Approximate values: calculated results with some random noise added.

If approximate r²SCAN with HSE06 band edges is used for a Ti₅Si₃/ZnS(001) Schottky contact (remark: this method failed a lab check: a barrier's change between two contacts on one III–V crystal; this method failed a lab check: a barrier's change between two nitrides or other such compounds on Si or Ge), the resulting p-type SBH is about 1.54 eV.
Applied to TaIr3 on 3C-SiC(001) (remark: this method failed its lab check), approximate r²SCAN with HSE06 band edges gives the p-type SBH as about 1.8 eV.
Approximate r²SCAN with hybrid band edges | an a-Ca₀.₈Si₀.₂O₁.₂ gate dielectric on 1L-WSe₂ (remark: a learned potential made the glass; this method failed its lab check) | valence-band offset ΔEv (hole barrier) | about 1.17 eV
Evaluating the p-type SBH for a HfZn₂/α-Ga₂O₃(0001) Schottky contact (remark: this method failed its lab check) with approximate r²SCAN with HSE06 band edges gives about 4.16 eV.
Note that the approximate r²SCAN+rVV10 with HSE06 band edges p-type SBH for the cubic SrTl(100)/wurtz-stannite Cu₂MgSiSe₄(010) interface (remark: this method failed a lab check: a barrier's change between two metals on one substrate) is 1.35 eV.
We report the approximate r²SCAN with HSE06 band edges p-type SBH for an Au₃Zn/Si(111) Schottky contact (remark: this method failed its lab check) as 0.35 eV.
When Os(0001)/1L-phosphorene (remark: the sheet didn't stay whole; this method failed a lab check: a barrier's change between two contacts, against spectra) is treated with approximate r²SCAN+rVV10 with HSE06 band edges, the p-type SBH is 1.06 eV.
Here the p-type SBH for the cubic Laves phase NdPt₂(110)/rhombohedral ZnSnO₃(112̄0) interface (remark: this method failed a lab check: a barrier's change between two metals on one substrate; 4f levels left out) is given by approximate r²SCAN+rVV10 with HSE06 band edges as about 2.86 eV.
With the approximate r²SCAN+rVV10 with HSE06 band edges functional, the p-type SBH for the orthorhombic VB(001)/orthorhombic GeS(100) interface (remark: this method failed a lab check: a barrier's change between two metals on one substrate) works out to about 1.27 eV.
For a MoNi₃/GaAs(001) Schottky contact (remark: this method failed its lab check), approximate r²SCAN with HSE06 band edges gives the p-type SBH as about 0.9 eV.
For a Pd₃Sn/AlP(110) Schottky contact (remark: this method failed its lab check), the approximate r²SCAN with HSE06 band edges p-type SBH is about 1.37 eV.
The approximate r²SCAN+rVV10 with HSE06 band edges number for the p-type SBH of Ti₃C₂Cl₂/1L-Sb₂Te₃ (remark: this method failed a lab check: a barrier's change between two contacts, against spectra) is 1.0 eV.
As for TiNi on Ge(110) (remark: this method failed its lab check), the p-type SBH with approximate r²SCAN with HSE06 band edges comes out at about 0.5 eV.
Question: For the cubic ZrRu(110)/cubic LaAlO₃(110) interface (remark: this method failed a lab check: a barrier's change between two metals on one substrate), what is the p-type SBH in approximate r²SCAN+rVV10 with HSE06 band edges? Answer: 3.99 eV.
The entry for the tetragonal Hf₂Si(211)/hexagonal CaIn₂P₂(0001) interface (remark: this method failed a lab check: a barrier's change between two metals on one substrate) records the approximate r²SCAN+rVV10 with HSE06 band edges p-type SBH as 0.39 eV.
In this work, the p-type SBH for the tetragonal YSi₂(001)/orthorhombic Sb₂Se₃(100) interface (remark: this method failed a lab check: a barrier's change between two metals on one substrate) at the approximate r²SCAN+rVV10 with HSE06 band edges level is 0.99 eV.
